Estimates from a network trained on simulations for known or invented materials (not first-principles results).

C7H6S5 (space group P-1) (at 300 K) was studied in ML-r2SCAN+rVV10, where its isotopically pure lattice thermal conductivity equals 1.65 W/m-K.
Li₂Al₂Te₃Se (space group C2) (temperature: 300) was studied in ML-r2SCAN meta-GGA, where its mean κ_lat at 300 K with no phonon–isotope scattering (r2SCAN phonon BTE) equals 6.6 W/m-K.
Within ML-r2SCAN meta-GGA, Ba(SeH)F (space group Amm2) (for T = 300 K) is found to have an isotopically pure lattice thermal conductivity of 1.99 W/m-K.
Sr₁₂La₁₂Pr₄Se₂₇O₉ (space group P2₁) was studied in ML-r2SCAN+rVV10, where its mean κ_lat at 300 K with no phonon–isotope scattering (r2SCAN phonon BTE) equals 1.17 W/m-K.
Zn3Al2S6 (space group C2) (at 300 K) was studied in ML-r2SCAN+rVV10, where its isotopically pure lattice thermal conductivity equals 11.7 W/m-K.
Within ML-r2SCAN meta-GGA, ScAsO₄ (space group I4₁/a) (for T = 300 K) is found to have an isotopically pure lattice thermal conductivity of 9.9 W/m-K.
RuFe₃O₆ (space group Cmmm) (for T = 300 K) was studied in ML-r2SCAN meta-GGA, where its isotopically pure lattice thermal conductivity equals 8.5 W/m-K.
SmCoB₅O₁₀ (space group P2₁/c) (for T = 300 K) was studied in ML-r2SCAN+U, where its isotopically pure lattice thermal conductivity equals 5.4 W/m-K.
Within ML-r2SCAN+rVV10, Si₂TeSe₂ (space group Cc) is found to have a mean κ_lat at 300 K with no phonon–isotope scattering (r2SCAN phonon BTE) of 0.68 W/m-K.
KNaSiO₃ (space group Pna2₁) was studied in ML-r2SCAN meta-GGA, where its mean κ_lat at 300 K with no phonon–isotope scattering (r2SCAN phonon BTE) equals 1.71 W/m-K.
Within ML-r2SCAN+U, Mn4B2S6O25 (space group P-3) (at 300 K) is found to have an isotopically pure lattice thermal conductivity of 1.85 W/m-K.
Ca₂ZnCoO₂Se₂ (space group P3m1) (for T = 300 K) was studied in ML-r2SCAN meta-GGA, where its isotopically pure lattice thermal conductivity equals 6.1 W/m-K.
Within ML-r2SCAN meta-GGA, Bi6O8S (space group P2/m) (at 300 K) is found to have an isotopically pure lattice thermal conductivity of 1.15 W/m-K.
Within ML-r2SCAN+rVV10, Bi₂Te₃ (space group C2/m) (for T = 300 K) is found to have an isotopically pure lattice thermal conductivity of 1.03 W/m-K.
PtTiO₄ (space group I4₁md) was studied in ML-r2SCAN meta-GGA, where its mean κ_lat at 300 K with no phonon–isotope scattering (r2SCAN phonon BTE) equals 14.1 W/m-K.
Cs₂SnHgTeSe₃ (space group I4̄2m) was studied in ML-r2SCAN meta-GGA, where its mean κ_lat at 300 K with no phonon–isotope scattering (r2SCAN phonon BTE) equals 0.51 W/m-K.